cubic LaB₆(111) contact to skutterudite CoSb₃(110) by ML-r2SCAN+rVV10 with HSE06 band edges (remark: this method failed a lab check) -> n-type barrier height 0.6 eV
tetragonal Zr₃Te(100) contact to trigonal BaMg₂Sb₂(0001) by ML-r2SCAN+rVV10 with HSE06 band edges (remark: this method failed a lab check) -> n-type barrier height 0.3 eV
bcc Mo(110) contact to orthorhombic Sr₂Si(001) by ML-r2SCAN+rVV10 with HSE06 band edges (remark: this method failed a lab check) -> n-type barrier height 0.3 eV
cubic LaMg₂(111) contact to trigonal La₂O₃(0001) by ML-r2SCAN+rVV10 with HSE06 band edges (remark: this method failed a lab check) -> n-type barrier height 1.1 eV
hexagonal SrPd₅(101̄0) contact to MoSi2-type OsAl₂(001) by ML-r2SCAN+rVV10 with HSE06 band edges (remark: this method failed a lab check) -> n-type barrier height 0.7 eV
Pm-3m LaB6(111) on C2/m BiSe2(100) by ML-r2SCAN+rVV10 with HSE06 band edges (remark: this method failed a lab check) -> n-type barrier height 0.3 eV
Fm-3m TiN(100) on P-3m1 Rb2PtC2(11-20), fit 2 by ML-r2SCAN+rVV10 with HSE06 band edges (remark: this method failed a lab check) -> n-type barrier height 0.4 eV
hexagonal Mg(0001) contact to tetragonal Ba₂HfS₄(001) by ML-r2SCAN+rVV10 with HSE06 band edges (remark: this method failed a lab check) -> n-type barrier height -0.7 eV
I4/mcm Mo2B(001) on Fm-3m Na2Te(110) by ML-r2SCAN+rVV10 with HSE06 band edges (remark: this method failed a lab check) -> n-type barrier height 0.2 eV
α-Pt₂Si(100) contact to tetragonal FeF₂(101) by ML-r2SCAN+rVV10 with HSE06 band edges (remark: this method failed a lab check) -> n-type barrier height 2.3 eV
bcc Nb(110) contact to cubic RuSi(100) by ML-r2SCAN+rVV10 with HSE06 band edges (remark: this method failed a lab check) -> n-type barrier height 0.4 eV
Pm-3m NiAl(110) on Pnna GeAsSe(001) by ML-r2SCAN+rVV10 with HSE06 band edges (remark: this method failed a lab check) -> n-type barrier height 0.9 eV
rock-salt ThSe(100) contact to cubic CaO(100), fit 2 by ML-r2SCAN+rVV10 with HSE06 band edges (remark: this method failed a lab check) -> n-type barrier height 1.2 eV
Pm-3m TiRu(100) on I4/mmm KrF2(112) by ML-r2SCAN+rVV10 with HSE06 band edges (remark: this method failed a lab check) -> n-type barrier height 0.7 eV
NaTl-type LiGa(111) contact to columbite MgNb₂O₆(010), fit 3 by ML-r2SCAN+rVV10 with HSE06 band edges (remark: this method failed a lab check) -> n-type barrier height 0.7 eV
hexagonal HfB₂(101̄1) contact to cubic In₂O₃(110) by ML-r2SCAN+rVV10 with HSE06 band edges (remark: this method failed a lab check) -> n-type barrier height -0.4 eV
rhombohedral NiS(112̄0) contact to fluorite CaF₂(111), fit 3 by ML-r2SCAN+rVV10 with HSE06 band edges (remark: this method failed a lab check) -> n-type barrier height 4.5 eV
fcc Au(110) contact to monoclinic BaBiO₃(001) by ML-r2SCAN+rVV10 with HSE06 band edges (remark: this method failed a lab check) -> n-type barrier height 0.2 eV
P-3m1 Ag2F(01-11) on Fm-3m Li2Te(111) by ML-r2SCAN+rVV10 with HSE06 band edges (remark: this method failed a lab check) -> n-type barrier height 2.0 eV
orthorhombic Ru₄Si₃(001) contact to orthorhombic Ta₃N₅(001) by ML-r2SCAN+rVV10 with HSE06 band edges (remark: this method failed a lab check) -> n-type barrier height 0.3 eV
fcc Co(100) contact to TiO₂(101) [I4₁/amd] by ML-r2SCAN+rVV10 with HSE06 band edges (remark: this method failed a lab check) -> n-type barrier height 0.2 eV
hexagonal Re(101̄1) contact to rhombohedral SrCN₂(011̄2) by ML-r2SCAN+rVV10 with HSE06 band edges (remark: this method failed a lab check) -> n-type barrier height 1.5 eV
rutile RuO₂(100) contact to cation-ordered rock-salt Li₃NbO₄(100) by ML-r2SCAN+rVV10 with HSE06 band edges (remark: this method failed a lab check) -> n-type barrier height 3.1 eV
monoclinic MoO₂(101̄) contact to orthorhombic Te₂SO₇(010) by ML-r2SCAN+rVV10 with HSE06 band edges (remark: this method failed a lab check) -> n-type barrier height 0.9 eV